Surrogate-model predictions for known or invented materials (not simulated directly).

ML-DFT-r2SCAN gives MnNi₂Si₂ (I4/mmm, tetragonal) a ħω_p of 4.0 eV.